Rough figures, taken from calculations and perturbed at random

## zinc blende gallium antimonide [F-43m, #216], vacancy on the Sb sublattice (VSb)
approximate DFT-HSE06 results
remark: v_Sb(-1) can rearrange into a lower defect; v_Sb can rearrange into a lower defect
transition level above valence band (+1/-1): 0 eV

## zinc blende gallium arsenide, vacancy–Ga defect pair (VAs–GaAs)
approximate DFT-HSE06 results
remark: Ga_As–v_As can rearrange into a lower defect
transition level above valence band (0/-1): 0.43 eV

## rutile germanium dioxide, N–F defect pair (NO–FO)
approximate DFT-HSE06 results
binding energy (positive if they attract) (F_O(+1) + N_O(-1) → F_O–N_O(0)): 0.52 eV

## baddeleyite-type hafnium oxide, Zr–Si defect pair (ZrHf–SiHf)
approximate DFT-HSE06 results
binding energy (positive if they attract) (Fermi level at mid-gap): -0.13 eV

## hafnium silicate [I4_1/amd, #141], vacancy–P defect pair (VO–PSi)
approximate DFT-HSE06 results
transition level above valence band (+1/-1): 5.84 eV

## wurtzite gallium nitride [P6_3mc, #186], Sn–Sn defect pair (SnGa–SnGa)
approximate DFT-HSE06 results
remark: at or just beyond a band edge in HSE06
transition level above valence band (+1/0): 3.1 eV

## tungsten diselenide [P6_3/mmc, #194], N diffusing interstitially, bulk 2H, charge state -1
approximate DFT-HSE06 results
migration barrier (within the (0 0 1) plane): 2.53 eV

## bromellite (beryllium oxide), vacancy–F defect pair (VBe–FO)
approximate DFT-HSE06 results
binding energy (positive if they attract) (Fermi level at mid-gap): 2.39 eV

## monoclinic ZrO2 [P21/c], Mg on Zr's site next to Nb on Zr's site
approximate DFT-HSE06 results
transition level above valence band (-2/-3): 4.47 eV

## HZO [Pc, #7], Ta–C defect pair (TaHf–CO), ordered alloy phase
approximate DFT-HSE06 results
remark: the host may rearrange around C_O–Ta_Hf(+7); C_O–Ta_Hf(+7) may not be converged
transition level above valence band (+7/+3): 2.48 eV

## Si2N2O [Cmc21], S migration by the vacancy mechanism, orthorhombic, on N's site, paired with a vacancy of N, charge +2
approximate DFT-HSE06 results
remark: At the highest saddle the closed shell isn't the lowest electronic state
migration barrier (along [0 0 1]): 5.29 eV

## 4H-SiC [P63mc], Si on C's site next to interstitial F
approximate DFT-HSE06 results
binding energy (positive if they attract) (Si_C(+1) + F_i(+1) + h⁺ → Si_C–F_i(+3)): 2.38 eV

## β-gallium oxide [C2/m, #12], N–Ge defect pair (NO–GeGa)
approximate DFT-HSE06 results
binding energy (positive if they attract) (Ge_Ga(+1) + N_O(-1) → Ge_Ga–N_O(0)): 0.48 eV

## CdTe [F-43m], Br migration by the interstitial mechanism, zinc-blende, charge +1
approximate DFT-HSE06 results
migration barrier (in all three dimensions): 0.34 eV

## B1 magnesium oxide, vacancy–Sc defect pair (VO–ScMg)
approximate DFT-HSE06 results
transition level above valence band (+2/+1): 2.89 eV

## α-quartz SiO2 [P3221], N on O's site next to interstitial Li
approximate DFT-HSE06 results
remark: the host may rearrange around N_O–Li_i(-2); some electrons of N_O–Li_i(-2) may be the host's own
transition level above valence band (0/-2): 7.34 eV

## hexagonal boron nitride, vacancy–Si defect pair (VN–SiB)
approximate DFT-HSE06 results
binding energy (positive if they attract) (Fermi level at the conduction band's bottom): 3.26 eV

## tetragonal SrTiO3 [I4/mcm], La on Sr's site next to La on Sr's site
approximate DFT-HSE06 results
remark: sensitive to the host's soft mode; the perfect host can distort, which the reference lacks
binding energy (positive if they attract) (Fermi level at mid-gap): -0.5 eV

## silicon-I, O–C defect pair (O_i–C_i)
approximate DFT-HSE06 results
binding energy (positive if they attract) (between neutral defects): 1.38 eV

## zinc blende ZnTe, H–Al defect pair (H_i–Al_Zn)
approximate DFT-HSE06 results
binding energy (positive if they attract) (between neutral defects): 2.14 eV

## alpha-alumina [R-3c, #167], N–Mg defect pair (NO–MgAl)
approximate DFT-HSE06 results
binding energy (positive if they attract) (Mg_Al(0) + N_O(+3) → Mg_Al–N_O(+3)): 2.01 eV

## c-indium oxide, Mo–Ga defect pair (MoIn–GaIn)
approximate DFT-HSE06 results
transition level above valence band (+3/+2): 2.07 eV

## hexagonal lanthanum oxide [P-3m1, #164], vacancy–F defect pair (VO–FO)
approximate DFT-HSE06 results
remark: a level of v_O(-1) may be missing
binding energy (positive if they attract) (F_O(-1) + v_O(-1) → F_O–v_O(-2)): 0.1 eV

## cubic boron arsenide [F-43m, #216], vacancy–Si defect pair (VB–SiAs)
approximate DFT-HSE06 results
binding energy (positive if they attract) (Si_As(-1) + v_B(0) → Si_As–v_B(-1)): 0.23 eV